None of the values below was calculated or measured; each is a machine-learned estimate of what the named method would yield. Some random noise has been added.

The surrogate HSE06 pair binding energy (neutral defects, > 0 is attractive) for the chromium–niobium complex (Cr_Ti–Nb_Ti) in rutile titanium(IV) oxide is 2.8 eV.
With the surrogate r2SCAN functional, the dopant segregation energy (best interface site relative to the semiconductor interior, negative if the interface is preferred) for one N atom in place of a host Si atom at an interface site in the TaV2/Si(110) stack (remark: an idealized interface) works out to -2.4 eV.
In surrogate HSE06, the binding energy (positive if they attract) (between neutral defects) associated with the Mn-Ag pair (Mn_i–Ag_i) in α-quartz germania is 0.0 eV.
For the E$_{bind}$ (neutral defects, energy released on pairing) of Br on C's site next to interstitial Fe in 4H-SiC (P63mc), surrogate HSE06 yields 0.75 eV.
Within the surrogate HSE06 approximation, the attachment energy (one extra neutral interstitial joining a neutral cluster, positive if bound) for the H interstitial held at the Al2V cluster in germanium (Ge) takes the value 2.05 eV.
